# Predictions of a model fitted to DFT for possibly hypothetical materials (not simulated directly)

Formula & Space group & Case & Theory & Formation energy [eV] \\
\hline
ludwigite-type Ni$_2$AlO$_5$B & - & neutral O-site vacancy (VO), O-rich conditions & ML-r2SCAN+U & 6.03 \\
Be$_3$B$_4$O$_6$F$_6$ & I$\bar{4}$3m, cubic & neutral O-site vacancy (VO), O-rich conditions & ML-r²SCAN & 6.83 \\
PtLaRbO$_3$ & C2/m, monoclinic & neutral O-site vacancy (VO), O-rich conditions & ML-r²SCAN & 3.23 \\
Y$_6$GeAs$_3$S$_2$ & C2/m, monoclinic & neutral As-site vacancy (VAs), As-rich conditions & ML-r2SCAN+rVV10 & 4.39 \\
Hf$_3$PbO$_{18}$As$_4$ & Cm, monoclinic & neutral O-site vacancy (VO), O-rich conditions & ML-r²SCAN & 1.35 \\
Ti9SiHgB8 & R3m & neutral B vacancy, B-rich & ML-r²SCAN & 2.86 \\
HfMgCaO$_4$ & Pnma, orthorhombic & neutral Hf-site vacancy (VHf), Hf-rich conditions & ML-r²SCAN & 16.07 \\
SnGeSe$_4$ & P3, trigonal & neutral Ge-site vacancy (VGe), Ge-rich conditions & ML-r²SCAN & 2.13 \\